Output of a DFT surrogate for possibly hypothetical materials (not first-principles results).

At the ML-r²SCAN level, Mo with Rh in solid solution (900 K) shows a free energy of segregation to grain boundaries of -1.2 eV. According to ML-r²SCAN, Pt with Ba in solid solution (800 K) has a free energy of segregation to grain boundaries of -1.9 eV. At the ML-r²SCAN level, Mo with Ni in solid solution (450 K) shows a free energy of segregation to grain boundaries of -1.2 eV. According to ML-r²SCAN, Hf in Al at 750 K has a free energy of segregation to grain boundaries of -0.3 eV. According to ML-r²SCAN, Pt with Hf in solid solution (750 K) has a free energy of segregation to grain boundaries of 0.0 eV. According to ML-r²SCAN, Pd with Na in solid solution (600 K) has a free energy of segregation to grain boundaries of -0.2 eV. According to ML-r²SCAN, Zn in Pd at 500 K has a free energy of segregation to grain boundaries of -0.1 eV. At the ML-r²SCAN level, Al with Mn in solid solution (400 K) shows a free energy of segregation to grain boundaries of -0.1 eV.